ML estimates for known or invented materials (not calculations):

| formula | theory | remark | DC dielectric constant |
|---|---|---|---|
| amorphous Fe15Te85 | ML-r2SCAN meta-GGA | a learned potential made the glass | 33.2 |
| a-Al–La–O–N (25 at.% Al, 18.1 at.% La, 40.9 at.% O and 15.9 at.% N) | ML-r2SCAN meta-GGA | a learned potential made the glass | 17.4 |
| amorphous Ta52Nb48 oxide | ML-r2SCAN meta-GGA | a learned potential made the glass | 21.2 |
| a-Ta23.1W2.9Ge2.6O71.5 | ML-r2SCAN meta-GGA | a learned potential made the glass | 16.9 |